Machine-learning estimates, not calculations

According to ML-HSE06, interstitial Co diffusion in Si2N2O in Cmc21 (orthorhombic, charge +2) has a rate-limiting migration barrier of 0.37 eV.

At the ML-estimated r2SCAN level, S_int(+2) in Y2O3 (bixbyite) shows a migration barrier of 1.65 eV.

According to surrogate r2SCAN, Te on O moving with a neighbouring V_O, q = 0 in bixbyite In2O3 has a migration barrier of 3.25 eV.

According to ML-predicted HSE06, Cd_Ga with a neighbouring V_Ga, q = -4 in GaAs in F-43m (zinc-blende) has a migration barrier of 2.07 eV.

According to surrogate r2SCAN, Si-site Zn with an adjacent Si vacancy [-1] in 4H-SiC has a rate-limiting migration barrier of 3.85 eV.

At the ML-r2SCAN level, interstitially diffusing Ge in charge state -2 in CdTe (zinc-blende) shows an activation energy for migration of 0.78 eV.

At the ML-estimated r2SCAN level, B_Al–V_Al pair in the -3 charge state in AlAs in F-43m (zinc-blende) shows a rate-limiting migration barrier of 2.24 eV.

According to ML-r2SCAN, Ni in interstitial configuration with charge +1 in garnet Y3Al5O12 has an activation energy for migration of 0.5 eV.

According to ML-predicted r2SCAN, Y_Si with a neighbouring V_Si in fluorite-type NiSi2 has a long-range migration barrier of 2.09 eV.

According to surrogate HSE06, interstitial Co atoms in the +1 charge state in BN in P63/mmc (hexagonal) has a hopping barrier for long-range diffusion of 0.3 eV.

At the ML-r2SCAN level, Ta on interstitial sites, q = +2 in bulk 2H-WSe2 shows a hopping barrier for long-range diffusion of 1.79 eV.

According to ML-HSE06, the +1 state of As in interstitial configuration in MgO in Fm-3m (rock-salt) has a migration enthalpy of 1.17 eV.

According to ML-r2SCAN, vacancy-mediated Ge_Zn (V_Zn partner), q = 0 in ZnSe in F-43m (zinc-blende) has a migration enthalpy of 1.74 eV.

At the ML-estimated r2SCAN level, interstitially diffusing Ga in the +3 charge state in orthorhombic YF3 shows a migration barrier of 1.58 eV.

At the estimated r2SCAN level, Ag(i) [+2] in β-Ga2O3 shows a hopping barrier for long-range diffusion of 0.24 eV.

At the ML-predicted r2SCAN level, the Se_Al-V_Al pair in Al (fcc) shows a hopping barrier for long-range diffusion of 0.92 eV.

According to ML-estimated HSE06, diffusing Pd interstitials in the +2 charge state in LiTaO3 in R3c (rhombohedral) has a migration enthalpy of 1.91 eV.

At the ML-estimated r2SCAN level, vacancy-assisted Sc on Mo sites (with V_Mo) in bcc Mo shows a migration barrier of 1.5 eV.

At the ML-predicted HSE06 level, Ti in interstitial configuration carrying total charge +3 in InP (zinc-blende) shows a kinetic barrier to long-range diffusion of 1.66 eV.

According to ML-estimated r2SCAN meta-GGA, vanadium migration by the interstitial mechanism in Ge in Fd-3m (diamond-cubic, charge 0) has a migration barrier of 1.08 eV.

At the ML-estimated HSE06 level, Cu interstitial with charge +2 in C (diamond-cubic) shows an energy barrier for diffusion (excluding formation) of 0.73 eV.

According to ML-r2SCAN, the +2 state of mobile interstitial Pd in GeO2 (rutile) has a migration barrier of 1.06 eV.

At the estimated HSE06 level, vacancy-assisted C on Al sites (with V_Al) with charge -2 in wurtzite AlN shows a migration barrier of 3.29 eV.

At the surrogate r2SCAN level, interstitial Ge diffusion in Sc2O3 in Ia-3 (bixbyite, charge +4) shows a hopping barrier for long-range diffusion of 2.05 eV.